Estimated by a model fitted to DFT

CaF2 (space group Fm-3m), extra, interstitial H atom beside Mg on the Ca site
functional: ML-HSE06
complex binding energy for total charge -1: 0.41 eV